Machine-learning estimates for possibly hypothetical materials (not simulated directly)

| Formula | Space group | System | Theory | Remark | Result |
|---|---|---|---|---|---|
| Ga2Ca2Sr | P-3m1 | - | ML-GGA-PBEsol | - | electrical resistivity at 300 K 73 μΩ·cm |
| amorphous Hf88B12 oxide | - | - | ML-r2SCAN+rVV10 | a learned potential made the glass | mass density 8.86 g/cm3 |
| AlCuAsSe2O3 | P21 | - | ML-r2SCAN+U | - | average electron effective mass 6.0 m₀ |
| In0.125Al0.5Ga0.375As/In0.5Al0.375Ga0.125P heterojunction (substrate: In0.25Al0.75As(001)) | - | - | ML-HSE06+SOC | this method failed a lab check | conduction band offset (In0.5Al0.375Ga0.125P relative to In0.125Al0.5Ga0.375As) -0.06 eV |
| MnC4Li2O4(Li2O)2 bilayer | - | - | ML-r2SCAN+rVV10 | this method failed a lab check | separation energy per unit area 0.370 J/m^2 |
| Ca8B5N10I | Imma | - | ML-r²SCAN | without LO-TO splitting | highest phonon wavenumber at q = 0 (without LO–TO splitting) 1779 cm-1 |
| GaInSb2 | P-4m2 | migration of the gallium vacancy, ion charge: 3, path: the easiest | ML-HSE06 on a learned potential's paths | - | migration energy ΔEm 1.69 eV |
| Re4PSe8Br2 | P-1 | - | ML-vdW-DF-cx | - | formation enthalpy -0.36 eV/atom |
| Sc15LiSi8 | P3m1 | - | ML-r²SCAN | - | estimated energy gap 0.00 eV |
| KNaO2H2 | I4/mcm | - | ML-r²SCAN | - | B0 32.2 GPa |
| melt-quenched amorphous Si0.53Mg0.25Y0.22OxNy (N/(N+O) = 0.07) | - | - | an ML model of a learned potential | - | mass density 3.24 g/cm3 |
| Sr2Ru2O7 | Fd-3m | neutral Sr vacancy, Sr-rich | ML-r²SCAN | - | energy of formation 8.26 eV |
| TaHoCa2O6 | Fm-3m | - | ML-r²SCAN | - | formation enthalpy -3.34 eV/atom |
| Ca3WO6 (tricalcium tungstate) | P21/c | - | ML-r²SCAN | - | electronic part of the relative permittivity (εel) 4.03 |
| In0.375Ga0.625As0.75P0.25/Zn0.3125Mg0.6875S0.5Se0.5 heterojunction (substrate: GaAs(001)) | - | - | ML-HSE06+SOC | this method failed a lab check | conduction band offset (Zn0.3125Mg0.6875S0.5Se0.5 relative to In0.375Ga0.625As0.75P0.25) 0.55 eV |
| Y3Nd3NaCsTe8 | P1 | - | ML-r²SCAN | 4f levels left out | estimated energy gap 0.00 eV |